compound	symmetry	system	theory	remark	result
CaNi on amorphous Al2O3 with 4.5 O/nm² between them	-	-	ML-r2SCAN	a learned potential made the glass; this method failed a lab check	effective work function 3.32 eV
distrontium silicide	No. 62	hydrogen in an interstitial position (H_{i})	ML-HSE06	further charges may be stable	transition level above valence band (+1/0) 0.60 eV
Ba4Pd2Se	R-3m	(0001) surface	ML-r2SCAN+rVV10	-	surface energy 0.33 J/m²
amorphous SiO2/HfO2 with a mixed-oxide dipole layer (75% P, 25% Lu)	-	-	ML-r2SCAN	a learned potential made the glass; this method failed a lab check; the HfO2 is largely crystalline	threshold shift -0.378 V
I4/mmm Gd2BiO2(001) on P21/c Ca3WO6(001)	-	-	ML-r2SCAN+rVV10	this method failed a lab check	work of separation 2.04 J/m²
V3BeNi2	No. 227	-	ML-r2SCAN	-	shear modulus 80 GPa
TmAgSe2	P212121	interstitial H, in the growth that favours it most	ML-r2SCAN with HSE06 band edges	further charges may be stable	formation energy with Fermi level in mid gap 1.82 eV
Al11FeY	No. 12	-	ML-r2SCAN	-	plasma frequency 4.28 eV
C12H9BrF3NO	Cm	-	ML-HSE06	-	estimated band gap 4.47 eV
1L PbI2/VSe2	-	-	ML-r2SCAN+rVV10	-	unrelaxed work of separation 0.20 J/m²
amorphous Nb0.7Ca0.3O2.05 on Ge	-	-	ML-r2SCAN with hybrid band edges	a learned potential made the glass; this method failed a lab check	electron barrier 1.58 eV
CdCr electrode on HfSiO4	-	-	ML-r2SCAN	a learned potential made the glass	unrelaxed work of separation 0.39 J/m²
ZnSnF6(01-12) on ZnWO4(110), coincidence cell 2	-	-	ML-r2SCAN+rVV10 with HSE06 band edges	-	valence offset (film less substrate) -1.90 eV
RuMo14Cu5Nb8	No. 139	-	ML-r2SCAN	-	estimated band gap 0.00 eV
niobium(V) oxynitride (010)	No. 12	-	ML-r2SCAN	-	surface energy 0.98 J/m²
LuHf4N5	R-3m	(0001) surface	ML-LDA	-	work function 3.99 eV
Si2N2O(110) on Bi2O2S(110)	-	-	ML-r2SCAN+rVV10 with HSE06 band edges	-	valence offset (film less substrate) -0.97 eV
Ti0.56Si0.44O1.769N0.154 glass	-	-	an ML model of a learned potential	-	density 3.23 g/cm³
HfGe7Si16S48	No. 5	aluminum dopant on a silicon site (Al_{Si})	ML-r2SCAN+rVV10 with HSE06 band edges	further charges may be stable	transition level above valence band (0/-1) 0.86 eV
RuNi4Zn2Si	P4/mmm	-	ML-r2SCAN	-	shear modulus 74 GPa
cubic CdS(110)/CuScS2(11-20) interface	-	-	ML-r2SCAN+rVV10	this method failed a lab check	work of separation 0.79 J/m²
Na2Te(111)/Cu(110) interface, coincidence cell 4	-	-	ML-r2SCAN+rVV10	this method failed a lab check	work of separation 1.01 J/m²
largely disordered AgPb electrode on HfO2	-	-	ML-r2SCAN	a learned potential made the glass	unrelaxed work of separation 0.34 J/m²
LaTiO3Cl	P21	(101) surface	ML-r2SCAN	-	surface energy 0.73 J/m²
Ag5Al3F14	P4/mnc	-	ML-r2SCAN	-	mean electron effective mass 0.57 electron masses
Si(111) on ZnO(0001)A	-	-	ML-r2SCAN+rVV10 with HSE06 band edges	-	valence offset (film less substrate) 1.79 eV
Zr0.7Sc0.3O1.35N0.34/GaN interface	-	-	ML-r2SCAN with hybrid band edges	a learned potential made the glass; this method failed a lab check	electron barrier 0.94 eV
Cd3Zn2Ge5Te10	No. 166	-	ML-r2SCAN+rVV10	-	shear modulus 25.1 GPa
SrCa(CO3)2	Pmc21	F on O's site, in the growth that favours it most	ML-r2SCAN with HSE06 band edges	further charges may be stable	formation energy with Fermi level in mid gap 2.33 eV
CdMgLiTlSe4 (010)	No. 17	-	ML-r2SCAN	-	ionization potential 6.15 eV
O impurity in Ti at T = 750 K	-	-	ML-r2SCAN	-	free energy of segregation to grain boundaries -0.07 eV
Nb	Im-3m	dilute Sn solute	ML-r2SCAN	-	heat of solution from its element -0.80 eV